{"compound": "P63/mmc vanadium aluminum carbide (0001) contact on Fm-3m lead selenide (100)", "method": "ML-r2SCAN+rVV10 with HSE06 band edges", "remark": "this method failed a lab check", "n-type Schottky barrier height [eV]": 0.01}